# Machine-learning estimates for known or invented materials (not calculations)

Zr14Cu2PdRh7 (P-3m1) | ML-r2SCAN meta-GGA | sound velocity vT (shear mode): 2.2 km s⁻¹
Pd3PtGe4 (Pm, #6) | ML-r2SCAN meta-GGA | sound velocity vT (shear mode): 2.3 km s⁻¹
ErMgPd (P-62m, #189) | ML-r2SCAN meta-GGA | sound velocity vT (shear mode): 1.6 km s⁻¹
Ti5TaZn4 (P4/mmm, #123) | ML-r2SCAN meta-GGA | sound velocity vT (shear mode): 2.7 km s⁻¹